Estimates, from a fitted model

Columns: ML-estimated enthalpy of formation from the elements [eV/atom]; ML-estimated thermal conductivity κ [W/(m K)]; ML-estimated bulk modulus [gigapascals]; ML-estimated shear modulus [GPa]; ML-estimated hardness [GPa]
K₂CuBr₄ is -1.4, 1.01, 15.1, 6.2, 0.69
RbAuI₄ is -0.63, 0.438, 11.5, 5.3, 0.70
Zr3Ni4 is -0.47, 8.5, 138, 37, 8.6
PC is 0.12, 96, 109, 100, 21.3
Na2Ca2TbH9 is -0.53, 3.05, 41.2, 30, 2.75
SrSiF₆ (strontium hexafluorosilicate) is -3.8, 2.68, 52, 27, 2.55
YbSi3N5 is -1.5, 15.7, 185, 110, 22.4
Cd₃N₂ (cadmium nitride) is 0.25, 6.5, 112, 42, 3.73
V₈O is -0.47, 16.8, 187, 64, 5.6
tetragonal Zr₂Pt (I4/mcm, tetragonal) is -0.8, 9.1, 138, 32, 6.3
As2PdO7 is -1.1, 10.9, 88, 57, 8.1
Ni₀.₉₇Co₀.₀₃Sb₂.₉₂ is -0.16, 17.7, 89, 42, 4.33
Mo0.28W0.72C (P-6m2) is -0.23, 102, 393, 290, 25.6
BaF₃ is -3.2, 1.74, 55, 22, 2.02
Ho2O13S2Se2 is -2.1, 1.68, 44.1, 23, 3.30
TaI₅ (tantalum pentaiodide) is -0.47, 0.69, 11.2, 7.1, 0.88